Estimates for ideal, clean interfaces

crystal & method & remark & interfacial work of separation [J m⁻²] \\
\hline
trigonal Ta$_{2}$C(01$\bar{1}$1)/cubic CsPbBr$_{3}$(100) & ML-predicted r²SCAN+rVV10 & this method failed a lab check: work of separation & 1.1 \\
cubic YH$_{2}$(111)/tetragonal CoSn$_{2}$(101) & ML-predicted r²SCAN+rVV10 & - & 1.42 \\